Within ML-HSE06, the (001) BiInSe surface (space group Pnma, No. 62) (from the bulk band edges) is found to have an ionization energy of 5.51 eV. the (111) N14Re7Zr2 surface (space group Amm2, No. 38) was studied in ML-r²SCAN, where its workfunction equals 4.94 eV.